crystal & theory & remark & result \\
\hline
In0.75Al0.25As/In0.25Ga0.75As0.1875Sb0.8125 on GaSb(001) & ML-HSE06 + spin-orbit coupling & this method failed a lab check & ΔEc (In0.25Ga0.75As0.1875Sb0.8125 relative to In0.75Al0.25As) 0.29 eV \\
Ga0.3125In0.6875P/Al0.8125Ga0.1875As0.8125Sb0.1875 heterojunction, pseudomorphic on GaSb(001) & ML-HSE06 + spin-orbit coupling & this method failed a lab check & ΔEc (Al0.8125Ga0.1875As0.8125Sb0.1875 relative to In0.6875Ga0.3125P) 0.44 eV \\
Al0.8125In0.1875N/GaN heterojunction, pseudomorphic on In0.125Ga0.875N(0001) & ML-HSE06 + spin-orbit coupling & this method failed a lab check & ΔEc (GaN relative to In0.1875Al0.8125N) -0.39 eV \\
GaSb0.5As0.5/Cd0.875Mg0.125S0.1875Te0.8125 heterojunction, pseudomorphic on InP0.25Sb0.75(001) & ML-HSE06 + spin-orbit coupling & this method failed a lab check & ΔEc (Cd0.875Mg0.125S0.1875Te0.8125 relative to GaAs0.5Sb0.5) 0.61 eV \\
In0.25Ga0.75As0.6875Sb0.3125/InP heterojunction, pseudomorphic on InP(001) & ML-HSE06 + spin-orbit coupling & this method failed a lab check & ΔEc (InP relative to In0.25Ga0.75As0.6875Sb0.3125) 0.10 eV \\
Al0.75Ga0.25As0.1875P0.8125/ZnS heterojunction, pseudomorphic on GaAs(001) & ML-HSE06 + spin-orbit coupling & this method failed a lab check & ΔEc (ZnS relative to Al0.75Ga0.25As0.1875P0.8125) 0.18 eV \\
Ga0.5625In0.4375As/AlSb heterojunction, pseudomorphic on GaAs(001) & ML-HSE06 + spin-orbit coupling & this method failed a lab check & ΔEc (AlSb relative to In0.4375Ga0.5625As) 0.34 eV \\
In0.0625Al0.9375N/Al0.375Ga0.625N on GaN(10−10) & ML-HSE06 + spin-orbit coupling & this method failed a lab check & ΔEc (Al0.375Ga0.625N relative to In0.0625Al0.9375N) -0.45 eV \\
Mg0.5Cd0.5Te/CdTe heterojunction, pseudomorphic on MgTe(001) & ML-HSE06 + spin-orbit coupling & this method failed a lab check & ΔEc (CdTe relative to Cd0.5Mg0.5Te) -0.47 eV \\
AlP/In0.375Al0.4375Ga0.1875P heterojunction, pseudomorphic on GaAs(001) & ML-HSE06 + spin-orbit coupling & this method failed a lab check & ΔEc (In0.375Al0.4375Ga0.1875P relative to AlP) 0.42 eV \\
GaAs0.4375P0.0625Sb0.5/Al0.5Ga0.5As0.25Sb0.75 heterojunction, pseudomorphic on InP(001) & ML-HSE06 + spin-orbit coupling & this method failed a lab check & ΔEc (Al0.5Ga0.5As0.25Sb0.75 relative to GaAs0.4375P0.0625Sb0.5) 0.47 eV \\
AlP0.0625Sb0.9375/In0.6875Ga0.3125As0.3125P0.6875 heterojunction, pseudomorphic on InP(001) & ML-HSE06 + spin-orbit coupling & this method failed a lab check & ΔEc (In0.6875Ga0.3125As0.3125P0.6875 relative to AlSb0.9375P0.0625) -0.65 eV \\